Surrogate-model predictions (not first-principles results).

When a film of Li<sub>2</sub>Se(111) on Si(110) is calculated with ML-r²SCAN+rVV10 (remark: this method failed a lab check), the ideal work of separation (W<sub>sep</sub>) is 0.4 J m-2.
When a film of Sn(100) on BaTe<sub>3</sub>(001) is calculated with ML-r²SCAN+rVV10 (remark: this method failed a lab check), the ideal work of separation (W<sub>sep</sub>) is 0.5 J m-2.
When a film of Nb<sub>3</sub>Ge(100) on BeO(0001)A is calculated with ML-r²SCAN+rVV10 (remark: this method failed a lab check), the ideal work of separation (W<sub>sep</sub>) is 2.2 J m-2.
We ran ML-r²SCAN+rVV10 on a film of CdTe(111)B on BaO<sub>2</sub>H<sub>2</sub>(10-1), lattice match 2 (remark: this method failed a lab check) and found that its ideal work of separation (W<sub>sep</sub>) is 0.6 J m-2.
When a film of BiOCl(001) on MnAl(001) is calculated with ML-r²SCAN+rVV10 (remark: this method failed a lab check), the ideal work of separation (W<sub>sep</sub>) is 0.7 J m-2.
When a film of Si(110) on CuGaSe<sub>2</sub>(101) is calculated with ML-r²SCAN+rVV10 (remark: this method failed a lab check), the ideal work of separation (W<sub>sep</sub>) is 1.5 J m-2.
When a film of PtSn(10-10) on NaCl(100) is calculated with ML-r²SCAN+rVV10 (remark: this method failed a lab check), the ideal work of separation (W<sub>sep</sub>) is 0.3 J m-2.
We ran ML-r²SCAN+rVV10 on a film of NiSb(10-10) on InP(110) (remark: this method failed a lab check) and found that its ideal work of separation (W<sub>sep</sub>) is 0.9 J m-2.
We ran ML-r²SCAN+rVV10 on a film of SiO<sub>2</sub>(100) (P4<sub>1</sub>2<sub>1</sub>2) on Si<sub>2</sub>CN<sub>4</sub>(100) (remark: this method failed a lab check) and found that its ideal work of separation (W<sub>sep</sub>) is 2.5 J m-2.
We ran ML-r²SCAN+rVV10 on a film of CaSc<sub>2</sub>O<sub>4</sub>(001) on hexagonal GaN(11-20) (remark: this method failed a lab check) and found that its ideal work of separation (W<sub>sep</sub>) is 1.7 J m-2.
We ran ML-r²SCAN+rVV10 on a film of ScNbO<sub>4</sub>(010) on FeSi<sub>2</sub>(110) (remark: this method failed a lab check) and found that its ideal work of separation (W<sub>sep</sub>) is 1.3 J m-2.
We ran ML-r²SCAN+rVV10 on a film of Ge(100) on Ba<sub>3</sub>MgNb<sub>2</sub>O<sub>9</sub>(11-20) (remark: this method failed a lab check) and found that its ideal work of separation (W<sub>sep</sub>) is 1.0 J m-2.